## Cd2La2Te5 [C2], (001) surface
an ML model of the study of adsorption in HSE06 (starting from r2SCAN+rVV10's structures) results
energy of sulfur adsorption with the Heyd–Scuseria–Ernzerhof (HSE06) functional: 0.03 eV

## La4AuZn3(112) surface [P4/mmm, No. 123]
an ML model of the study of adsorption in HSE06 (starting from r2SCAN's structures) results
adsorption energy E_ads of CO calculated with the HSE06 hybrid functional: -1.43 eV

## YGa(BO3)2(30-1) surface [C2, No. 5]
an ML model of the study of adsorption in HSE06 (starting from r2SCAN+rVV10's structures) results
energy of hydrogen adsorption with the Heyd–Scuseria–Ernzerhof (HSE06) functional: 0.89 eV

## VB3(0001) surface [R-3m, No. 166]
an ML model of the study of adsorption in HSE06+D4 (starting from r2SCAN's structures) results
adsorption energy ΔE_H calculated with HSE06+D4: -1.24 eV

## BaRh2Al3(150) surface [Cmcm, No. 63]
ML-r²SCAN results
NH3 adsorption energy (r2SCAN): -0.91 eV

## Ti4As5 [I4/m], (001) surface
an ML model of the study of adsorption in HSE06+D4 (starting from r2SCAN's structures) results
adsorption energy ΔE_H calculated with HSE06+D4: 0.06 eV

## Lu3GaW4Cl4O16(11-20) surface [P6_322, No. 182]
an ML model of the study of adsorption in HSE06+D4 (starting from r2SCAN's structures) results
HSE06-D4 adsorption energy of CO: -0.68 eV

## Cr2FeB2(111) surface [Cmmm, No. 65]
ML-RPBE results
DFT (RPBE) adsorption energy for H*: -0.55 eV